Estimates from a network trained on simulations for materials that may not exist (not simulated directly)

When V3CrNiMo3C4 (P-6m2) is calculated with ML-r²SCAN, the plasma energy is 2.78 eV.